Estimates, from a fitted model

compound | ML-estimated room-temperature thermal conductivity [W/(m K)]
LiEuSe2 2.0
BiOPSr 2.7
Na8Sb4Ti 1.2
WSe1.7Te0.3 14
Gd2O5Te2Zr2 2.3
Yb0.01Al0.99BO3 (R-3c) 25
HgZnSn2As4 2.6
BaGe2MgO6 2.7
Ba3Zr2Te7 0.52
AgEuN4ScW 4.2
Ag2Fe7Ni6Ru8 28
BeAl1.99Cr0.01O4 31
CsS2Sb7Te9 0.56
AuSi2 16
Cu3NbS1.9Se2.1 2.9
W3Se4Cl 3.8